{"compound": "Zr3Si2/AlGaN2(10-10)", "method": "ML-r2SCAN with HSE06 band edges", "remark": "this method failed a lab check", "Schottky barrier height for electrons [eV]": 1.55}
{"compound": "Pr2NiGe3", "space_group": "P6/mmm", "system": "(0001) slab", "method": "ML-r²SCAN", "γ_surf [J/m^2]": 1.49}
{"compound": "Ba3Au", "space_group": "Cmmm", "system": "(1 3 1) slab", "method": "ML-r²SCAN", "E_vac − E_F [eV]": 2.42}
{"compound": "P4/nmm WO3(001) on P-3m1 La2O2S(01-11)", "method": "ML-r2SCAN+rVV10 with HSE06 band edges", "E_v(film) - E_v(substrate) [eV]": -1.91}
{"compound": "Mg7Pb3O2", "space_group": "Cmmm", "system": "(010) surface", "method": "ML-RPBE", "energy of nitrogen adsorption with the revised Perdew–Burke–Ernzerhof (RPBE) functional [eV]": 0.22}
{"compound": "GdB2/GaAs(110)", "method": "ML-r²SCAN", "interface energy [J/m^2]": 0.07}
{"compound": "MnFe4Os6Si", "space_group": "C2/m", "method": "ML-r²SCAN", "shear modulus [GPa]": 138}
{"compound": "C2H5N3S2", "space_group": "P21/c", "method": "ML-HSE", "predicted E_gap [eV]": 3.80}
{"compound": "Li on 4H-SiC(0001)", "method": "ML-r2SCAN with HSE06 band edges", "remark": "this method failed a lab check", "Schottky barrier height for electrons [eV]": 1.16}
{"compound": "amorphous Al2Ba2O5 on monolayer MoS2", "method": "ML-r2SCAN with hybrid band edges", "remark": "a learned potential made the glass; this method failed a lab check", "electron tunneling barrier [eV]": 3.44}
{"compound": "KClF4 (potassium tetrafluorochlorate)", "space_group": "I4/mcm", "method": "ML-HSE", "predicted E_gap [eV]": 5.50}
{"compound": "CsVTe3", "space_group": "Cmc21", "method": "ML-HSE", "predicted E_gap [eV]": 0.09}
{"compound": "amorphous ZrO2/largely disordered FeY interface, with 4.5 interfacial O atoms per nm²", "method": "ML-r²SCAN", "remark": "a learned potential made the glass; this method failed a lab check", "effective gate work function φ_m,eff [eV]": 3.46}
{"compound": "FePO3", "space_group": "P21/c", "method": "ML-r2SCAN+U", "predicted E_gap [eV]": 3.12}
{"compound": "Ca2YIn2", "space_group": "P4/mbm", "method": "ML-GGA-PBEsol", "electron-phonon resistivity at 300 K [uOhm cm]": 61}
{"compound": "Pu3Cd3GaH6Cl26", "space_group": "Pmc21", "method": "ML-HSE", "predicted E_gap [eV]": 2.42}
{"compound": "TlV2O4", "space_group": "I41/a", "method": "ML-HSE", "ε_∞": 5.58}
{"compound": "CsAg5Te3", "space_group": "P42/mnm", "system": "Fe_Ag defect, at the chemical potential limit most favorable to the defect", "method": "ML-r2SCAN+rVV10 with HSE06 band edges", "remark": "further charges may be stable", "defect formation energy E^f for a mid-gap Fermi level [eV]": 0.74}
{"compound": "MgMn6P4", "space_group": "P-6m2", "system": "(11-21) slab", "method": "ML-r²SCAN", "E_vac − E_F [eV]": 4.14}
{"compound": "Ba2Nb3GaTe4Se8", "space_group": "P-3", "method": "ML-r2SCAN+rVV10", "E_form [eV/atom]": -1.06}
{"compound": "Sc3IrZn3Ge2", "space_group": "P-62m", "method": "ML-r²SCAN", "bulk elastic modulus [GPa]": 111}
{"compound": "Bi", "space_group": "R-3m", "system": "dilute Fe solute", "method": "ML-r2SCAN+rVV10", "heat of solution ΔH_sol from the pure element [eV]": 2.13}
{"compound": "GaAsSb (Sb content 93.75%)/In0.4375Al0.5625P0.625Sb0.375 heterostructure, pseudomorphic on InP(001)", "method": "ML-HSE06+SOC", "remark": "this method failed a lab check", "E_v(first layer) - E_v(second layer) [eV]": 0.83}
{"compound": "MgAs2", "space_group": "P41212", "method": "ML-r²SCAN", "electronic dielectric permittivity ε_el (r2SCAN meta-GGA)": 8.2}